Machine-learning estimates, not calculations

Compound; Space group; System; Method; Remark; (4+/3+) thermodynamic transition level above the valence band edge [eV]
wurtzite gallium nitride; P63mc; interstitial N complexed with substitutional C on the N site; estimated HSE06; shallow levels aren't counted; 0.33